Surrogate-model predictions

Ti3AlN(110)/PtSn2(110) stack by surrogate r²SCAN+rVV10 -> work of separation 2.95 J m-2
Cu(111)/TaGe2(0001) stack by surrogate r²SCAN+rVV10 -> work of separation 3.23 J m-2
Pd2Si(0001)/TiAl(101) stack by surrogate r²SCAN+rVV10 -> work of separation 3.37 J m-2
SrBi2O4(100)/KSnAs(10-10) stack by surrogate r²SCAN+rVV10 -> work of separation 0.34 J m-2
Pt(111)/LaFeO3(110) stack by surrogate r²SCAN+rVV10 (remark: this method failed a lab check: work of separation) -> work of separation 1.41 J m-2
AlInN2(100) [wurtzite (11-20)]/CsF(110) stack by surrogate r²SCAN+rVV10 -> work of separation 0.86 J m-2
Pd(110)/Rb2PtC2(10-10) stack by surrogate r²SCAN+rVV10 (remark: this method failed a lab check: work of separation) -> work of separation 0.65 J m-2
BeO(11−20) (wurtzite structure)–Ir(111) interface by surrogate r²SCAN+rVV10 (remark: this method failed a lab check: a work of adhesion's change between two substrates) -> work of separation 0.84 J m-2
I-42d ZnSiAs2(110) on P21/c Ca3WO6(010) by surrogate r²SCAN+rVV10 -> work of separation 1.38 J m-2
Na2PtO2(001)/BeO(11-20) stack by surrogate r²SCAN+rVV10 -> work of separation 0.56 J m-2
W(110) on W2C(111) (ζ-Fe2N structure) by surrogate r²SCAN+rVV10 (remark: this method has passed no lab check, and failed one on pairs that react) -> work of separation 4.83 J m-2
Nb4AlC3(0001)/MnPt(001) stack by surrogate r²SCAN+rVV10 -> work of separation 4.26 J m-2
PdSi(011)/TiAl(001) stack by surrogate r²SCAN+rVV10 -> work of separation 3.72 J m-2
Ag(110)/Ti3InN(110) stack by surrogate r²SCAN+rVV10 -> work of separation 3.58 J m-2
PtGe2(110)/Fe(100) stack by surrogate r²SCAN+rVV10 -> work of separation 3.36 J m-2
Ru4Si3(001)/MnPt(001) stack by surrogate r²SCAN+rVV10 -> work of separation 3.86 J m-2
I4/mcm TiSb2(101) on C2/m Ni3Sn4(100) by surrogate r²SCAN+rVV10 -> work of separation 2.36 J m-2
Nd2O2Se(01-11)/MgSiN2(100) stack by surrogate r²SCAN+rVV10 -> work of separation 1.5 J m-2
Co2FeSi(111)/Ca4Bi2O(001) stack by surrogate r²SCAN+rVV10 (remark: this method failed a lab check: work of separation) -> work of separation 1.77 J m-2
Fm-3m Co2FeAl(111) on F-43m LiZnN(110) by surrogate r²SCAN+rVV10 (remark: this method failed a lab check: work of separation) -> work of separation 3.01 J m-2
NdSe(100)/hexagonal NbN(10-11) stack by surrogate r²SCAN+rVV10 -> work of separation 2.07 J m-2
SrSnO3(010)/SrTiN2(001) stack by surrogate r²SCAN+rVV10 -> work of separation 3.05 J m-2
Fm-3m Ir(100) on Ima2 Sr2In2O5(100) by surrogate r²SCAN+rVV10 (remark: this method failed a lab check: work of separation) -> work of separation 2.61 J m-2
Imma BaAg2(112) on Immm Rb2PtS2(011) by surrogate r²SCAN+rVV10 (remark: this method failed a lab check: work of separation) -> work of separation 0.61 J m-2
GaAs(111)B/SnSe2(0001) stack by surrogate r²SCAN+rVV10 -> work of separation 0.44 J m-2
IrSi(101)/AlB2-type YSi2(10-11) stack by surrogate r²SCAN+rVV10 -> work of separation 2.55 J m-2
Cd(0001)/hexagonal NbN(10-12) stack by surrogate r²SCAN+rVV10 -> work of separation 2.43 J m-2
ZrPtGe(100)/MgAl2O4(100) stack by surrogate r²SCAN+rVV10 (remark: this method failed a lab check: work of separation) -> work of separation 2.71 J m-2
Ni3P(100)/NiSi(111) stack by surrogate r²SCAN+rVV10 -> work of separation 3.66 J m-2
LuS(100)/NbAs2(20-1) stack by surrogate r²SCAN+rVV10 -> work of separation 2.05 J m-2
CaWO4(001)/Cs2SnCl6(100) stack by surrogate r²SCAN+rVV10 -> work of separation 0.23 J m-2
PtGe2(010)/Co2MnGe(100) stack by surrogate r²SCAN+rVV10 -> work of separation 3.44 J m-2